A fitted model's guesses for known or invented materials.

formula, symmetry, method, estimated band gap [eV]
orthorhombic Pd6NiMg5, Immm, ML-r2SCAN, 0.0
tetragonal VTa3MgLi8, I4/mcm, ML-r2SCAN, 0.0
rhombohedral Mo6YSe8, R-3, ML-r2SCAN, 0.0
rhombohedral Au2C, R3m, ML-r2SCAN, 0.0
orthorhombic CoV7SrBa7O24, Cmc21, ML-r2SCAN, 0.7
orthorhombic AgCoInSc5Y, Pmmm, ML-r2SCAN, 0.0
trigonal Mg2TeS, P3m1, ML-r2SCAN+rVV10, 2.1
monoclinic Au24Sb7NS32, Cm, ML-r2SCAN, 0.8